Machine-learning estimates for known or invented materials (not calculations)

ML-r²SCAN+rVV10 with HSE06 band edges run on rhombohedral CuAlO₂ (011̄2)/TiO₂ (100) [P4₂/mnm] finished: VBO (CuAlO₂ − TiO₂) = 1.80 eV
ML-r²SCAN+rVV10 with HSE06 band edges run on monoclinic PrCuS₂ (001)/tetragonal Ba₄Sb₂O (001) (remark: 4f levels left out) finished: VBO (PrCuS₂ − Ba₄Sb₂O) = -1.28 eV
ML-r²SCAN+rVV10 with HSE06 band edges run on cubic Xe (111)/cubic Xe (110) finished: VBO (film − the substrate) = -0.04 eV
ML-r²SCAN+rVV10 with HSE06 band edges run on trigonal BaSb₂O₆ (101̄1)/rhombohedral LiTaO₃ (112̄0) finished: VBO (BaSb₂O₆ − LiTaO₃) = -0.40 eV
ML-r²SCAN+rVV10 with HSE06 band edges run on rhombohedral KPrO₂ (101̄4)/cubic InP (100) (remark: 4f levels left out) finished: VBO (KPrO₂ − InP) = -1.89 eV
ML-r²SCAN+rVV10 with HSE06 band edges run on orthorhombic GeAsSe (001)/tetragonal ZrO₂ (101) finished: VBO (GeAsSe − ZrO₂) = 1.69 eV
ML-r²SCAN+rVV10 with HSE06 band edges run on cubic Sc₂O₃ (110)/monoclinic BiVO₄ (010) finished: VBO (Sc₂O₃ − BiVO₄) = -0.29 eV
ML-r²SCAN+rVV10 with HSE06 band edges run on tetragonal Sr₂ZnN₂ (001)/cubic ScF₃ (110), coincidence cell 3 finished: VBO (Sr₂ZnN₂ − ScF₃) = 6.82 eV
ML-r²SCAN+rVV10 with HSE06 band edges run on Fm-3m PbSe(100) on Amm2 BaTiO3(010) finished: VBO (PbSe − BaTiO₃) = 2.83 eV
ML-r²SCAN+rVV10 with HSE06 band edges run on orthorhombic Cs₂S₃ (010)/tetragonal Pb₂ZrTiO₆ (110) [perovskite (100)] finished: VBO (Cs₂S₃ − Pb₂ZrTiO₆) = 0.70 eV
ML-r²SCAN+rVV10 with HSE06 band edges run on cubic GaAs (110)/tetragonal ZrGeO₄ (112) finished: VBO (GaAs − ZrGeO₄) = 3.32 eV
ML-r²SCAN+rVV10 with HSE06 band edges run on tetragonal Cu₂WS₄ (001)/orthorhombic Cs₂Se₃ (110) finished: VBO (Cu₂WS₄ − Cs₂Se₃) = -1.39 eV
ML-r²SCAN+rVV10 with HSE06 band edges run on monoclinic BaBiO₃ (101̄)/cubic Y₂Ti₂O₇ (100) finished: VBO (BaBiO₃ − Y₂Ti₂O₇) = 1.68 eV
ML-r²SCAN+rVV10 with HSE06 band edges run on rhombohedral GaF₃ (011̄2)/tetragonal ZrO₂ (001), coincidence cell 2 finished: VBO (GaF₃ − ZrO₂) = -2.59 eV
ML-r²SCAN+rVV10 with HSE06 band edges run on R-3m Bi4Te3(10-14) on I-42d ZnSiAs2(110) finished: VBO (Bi₄Te₃ − ZnSiAs₂) = 0.42 eV
ML-r²SCAN+rVV10 with HSE06 band edges run on cubic RbI (110)/cubic BaSnO₃ (110) finished: VBO (RbI − BaSnO₃) = 0.69 eV
ML-r²SCAN+rVV10 with HSE06 band edges run on orthorhombic TlI (010)/cubic Si (110) finished: VBO (TlI − Si) = -0.86 eV
ML-r²SCAN+rVV10 with HSE06 band edges run on cubic RbI (110)/cubic BaZrO₃ (110) finished: VBO (RbI − BaZrO₃) = 0.37 eV
ML-r²SCAN+rVV10 with HSE06 band edges run on Fm-3m CaS(100) on P-4m2 AlInAs2(100) [zincblende (110)], fit 2 finished: VBO (CaS − AlInAs₂) = -1.53 eV
ML-r²SCAN+rVV10 with HSE06 band edges run on I-42d CuInTe2(110) on R-3m NiCl2(0001) finished: VBO (CuInTe₂ − NiCl₂) = 2.90 eV
ML-r²SCAN+rVV10 with HSE06 band edges run on rhombohedral KYS₂ (101̄4)/tetragonal Bi₂O₂Se (103) finished: VBO (KYS₂ − Bi₂O₂Se) = -0.34 eV
ML-r²SCAN+rVV10 with HSE06 band edges run on monoclinic MgWO₄ (110)/cubic Gd₂O₃ (110) (remark: 4f levels left out) finished: VBO (MgWO₄ − Gd₂O₃) = -0.71 eV
ML-r²SCAN+rVV10 with HSE06 band edges run on trigonal PbSb₂O₆ (112̄0)/tetragonal CdZnTe₂ (100) [zincblende (110)] finished: VBO (PbSb₂O₆ − CdZnTe₂) = -1.86 eV
ML-r²SCAN+rVV10 with HSE06 band edges run on rhombohedral Cs₂O (101̄4)/tetragonal MgGeP₂ (001) finished: VBO (Cs₂O − MgGeP₂) = 0.35 eV
ML-r²SCAN+rVV10 with HSE06 band edges run on P4/nmm SmSF(001) on P-3m1 BaMg2Sb2(0001) (remark: 4f levels left out) finished: VBO (SmSF − BaMg₂Sb₂) = -2.29 eV
ML-r²SCAN+rVV10 with HSE06 band edges run on monoclinic V₂O₅ (001)/monoclinic InTaO₄ (010) finished: VBO (V₂O₅ − InTaO₄) = -1.58 eV
ML-r²SCAN+rVV10 with HSE06 band edges run on cubic ScNiSb (110)/cubic C (100) finished: VBO (ScNiSb − C) = 1.00 eV
ML-r²SCAN+rVV10 with HSE06 band edges run on P4/nmm PbClF(001) on P21/c Ba2Bi2O5(100) finished: VBO (PbClF − Ba₂Bi₂O₅) = -1.33 eV
ML-r²SCAN+rVV10 with HSE06 band edges run on orthorhombic Ba₂ZnBi₂ (010)/Li₂HgO₂ (001) [I4/mmm] finished: VBO (Ba₂ZnBi₂ − Li₂HgO₂) = 2.68 eV
ML-r²SCAN+rVV10 with HSE06 band edges run on hexagonal BN (0001)/tetragonal ZrO₂ (001) finished: VBO (BN − ZrO₂) = 2.38 eV
ML-r²SCAN+rVV10 with HSE06 band edges run on orthorhombic Ca₂SiO₄ (100)/monoclinic LiTa₃O₈ (010) finished: VBO (Ca₂SiO₄ − LiTa₃O₈) = 0.48 eV
ML-r²SCAN+rVV10 with HSE06 band edges run on hexagonal CdS (112̄0)/cubic Si (100), coincidence cell 3 finished: VBO (CdS − Si) = -1.40 eV